# Values estimated by a neural network

Ag(001)/NaF(001) was studied in ML-r²SCAN+rVV10 (remark: this method failed a lab check), where its adhesion energy W_ad (capped at twice the metal's surface energy) equals 0.356 J m⁻².
NiAl(110)/Sr-terminated SrVO3(001) was studied in ML-r²SCAN+rVV10 (remark: this method failed a lab check), where its adhesion energy W_ad (capped at twice the metal's surface energy) equals 1.04 J m⁻².
Within ML-r²SCAN+rVV10, Na(110)/VN(110) (remark: this method failed a lab check) is found to have an adhesion energy W_ad (capped at twice the metal's surface energy) of 0.54 J m⁻².
K(110)/LiGaO2(100) was studied in ML-r²SCAN+rVV10 (remark: this method failed a lab check), where its adhesion energy W_ad (capped at twice the metal's surface energy) equals 0.283 J m⁻².
Fe(110)/YF3(111) was studied in ML-r²SCAN+rVV10 (remark: this method failed a lab check), where its adhesion energy W_ad (capped at twice the metal's surface energy) equals 0.81 J m⁻².
Within ML-r²SCAN+rVV10, Ag(111)/BeO(11−20) (remark: this method failed a lab check) is found to have an adhesion energy W_ad (capped at twice the metal's surface energy) of 0.52 J m⁻².
Within ML-r²SCAN+rVV10, NiAl(110) on SiO2(101) (α-cristobalite structure) (remark: this method failed a lab check) is found to have an adhesion energy W_ad (capped at twice the metal's surface energy) of 0.272 J m⁻².
CuPd(110) on MgGa2O4(001) (spinel structure) was studied in ML-r²SCAN+rVV10 (remark: this method failed a lab check), where its adhesion energy W_ad (capped at twice the metal's surface energy) equals 1.04 J m⁻².